tetragonal Ca2Au4Ga3Sn in P-4m2, tetragonal by ML-DFT-r2SCAN => absorption cross section per unit volume of a small sphere in water from 400 to 700 nm 24 μm²/μm³